Approximate values from a learned model for known or invented materials (not simulated directly):

We ran ML-r2SCAN+rVV10 with HSE06 band edges on Pm-3m VRh3(100) on Pbcn MgNb2O6(100) (remark: this method failed a lab check) and found that its electron injection barrier is 0.87 eV. When Pm-3m strontium titanate (100) contacted by P-6m2 niobium nitride (10-10), fit 2 is calculated with ML-r2SCAN+rVV10 with HSE06 band edges (remark: this method failed a lab check), the electron injection barrier is 0.67 eV. We ran ML-r2SCAN+rVV10 with HSE06 band edges on Pm-3m thallium bromide (100) contacted by Pm-3m lanthanum hexaboride (111) (remark: this method failed a lab check) and found that its electron injection barrier is 0.25 eV. We ran ML-r2SCAN+rVV10 with HSE06 band edges on Pnnm indium monosulfide (101) contacted by Fm-3m titanium nitride (100) (remark: this method failed a lab check) and found that its electron injection barrier is 0.31 eV. We ran ML-r2SCAN+rVV10 with HSE06 band edges on P2/c zinc tungstate (010) contacted by Fm-3m gold (100) (remark: this method failed a lab check) and found that its electron injection barrier is 1.11 eV. We ran ML-r2SCAN+rVV10 with HSE06 band edges on P63/mmc molybdenum disulfide (0001) contacted by P42/mnm iridium oxide (110) (remark: this method failed a lab check) and found that its electron injection barrier is 1.10 eV. We ran ML-r2SCAN+rVV10 with HSE06 band edges on R-3m strontium orthovanadate (0001) contacted by P4/mbm Ta3B2 (111) (remark: this method failed a lab check) and found that its electron injection barrier is 0.52 eV. We ran ML-r2SCAN+rVV10 with HSE06 band edges on P6/mmm LaGa2(0001) on I41/a CaWO4(112) (remark: this method failed a lab check) and found that its electron injection barrier is 0.51 eV.